Output of a DFT surrogate for materials that may not exist (not calculations):

ML-r2SCAN with HSE06 band edges run on ordered Ga0.5Al0.5N (space group P3m1), Mg substituting for Ga (MgGa), at the defect's most favorable μ limit (remark: further charges may be stable) finished: formation energy with Fermi level at valence band top (charge 0) = 2.07 eV
ML-r2SCAN+rVV10 with HSE06 band edges run on CuAlSe2 (space group I-42d), I on Se's site, in the growth that favours it most (remark: further charges may be stable) finished: formation energy with Fermi level at valence band top (charge 0) = 2.62 eV